# A fitted model's guesses for known or invented materials (not first-principles results)

ML-r2SCAN+rVV10 gives monolayer α-In2Se3 (octahedral In down) on Sc(0001) a rigid work of separation of 6.59 J/m².

ML-r2SCAN+rVV10 gives monolayer WSSe (S side down) in contact with HfSiS a rigid work of separation of 0.29 J/m².

ML-r2SCAN+rVV10 predicts that monolayer TiS₃ in contact with TaC (100) has a rigid work of separation of 0.99 J/m².

ML-r2SCAN+rVV10 gives monolayer SnO on RuO2(110) a rigid work of separation of 1.58 J/m².